Surrogate-model predictions

- monoclinic HfO2 (P21/c), Be on Hf's site next to Y on Hf's site: ML-HSE06 binding energy (positive if they attract) (between neutral defects) 1.48 eV
- 4H-SiC, O-Cl pair (O_C–Cl_C): ML-predicted HSE06 binding energy (positive if they attract) (Cl_C(+3) + O_C(+2) → Cl_C–O_C(+5)) -2.2 eV